Estimates from a network trained on simulations for known or invented materials (not calculations):

1. R-3m Ba3P2O8(01-15) on Fm-3m CaTe(100): ML-r²SCAN+rVV10 with HSE06 band edges valence offset (film less substrate) -3.5 eV
2. 1L-TiS$_3$ on a Re(0001) electrode: ML-r²SCAN+rVV10 with HSE06 band edges (remark: this method failed a lab check) electron barrier 0.0 eV
3. AgCuMgAlSe$_4$ [I$\bar{4}$, tetragonal]: ML-r²SCAN+rVV10 energy of formation -0.7 eV per atom
4. AlAs0.4375Sb0.5625/AlSb on In0.0625Al0.9375Sb(001): ML-HSE06 + SOC (remark: this method failed a lab check) hole barrier from the first layer into the second -0.1 eV
5. Ga10Ge2O19 [Cmc21]: ML-DFT-r2SCAN hole mass 11 m_e
6. HfZn$_3$Si$_2$ [C2/m, monoclinic]: ML-DFT-r2SCAN bulk modulus 107 GPa
7. TaGe2 on AlN(000-1): ML-DFT-r2SCAN interface energy 2.5 J/m²
8. GdIn$_3$SeO$_3$F$_4$ [P$\bar{1}$, triclinic]: ML-DFT-r2SCAN hole mass 2.6 m_e
9. Sr$_2$U$_3$Al$_3$Sn$_2$O$_{13}$ [P2$_1$2$_1$2$_1$, orthorhombic]: ML-r²SCAN, quasi-harmonic to first order mean linear thermal expansion at 300 K by r2SCAN 8 10⁻⁶/K
10. Dy2Co(SO4)2(RuO3)2 [P-1]: ML-r²SCAN+U and HSE06 static permittivity 10
11. Au$_5$Zn$_2$ [Imm2, orthorhombic]: ML-DFT-HSE06 predicted band gap 0.0 eV
12. Y2TeO6 [P212121], (012) surface, from the bulk band edges: ML-DFT-HSE06 ionization potential 7.9 eV